Estimates, from a fitted model

# ML-estimated incompressibility [GPa]
LiV(SeO3)2 | 38.9
TiV2 | 138
Ca2Sc6O11 | 168
Ge2OS | 32.5
Eu2S3O12 | 49.0
GeBi | 49.7
Zn2FeSbO6 | 192
Ir1.08O0.94Se0.06 | 273
MnRuGe | 142
La2ZnPbO6 | 140
As0.33InN0.67 | 99
Ca1.01Sn1.01Ga0.01Si0.833Ge0.147O5 | 119
K(MoSb3)4 | 74
NiSnF4 | 49.7
Mg3Al2(GeO4)3 | 161
orthorhombic HfNbGe [Pnma] | 153
Ag0.99Pt0.01 | 105
BrCdF | 40.4
Nd2Ir2S7 | 108
Mg2GeRu | 96
Y5O7 | 147
FeHoS3 | 80
La0.8Ca0.2MnO3 | 151
Rh5B2 | 265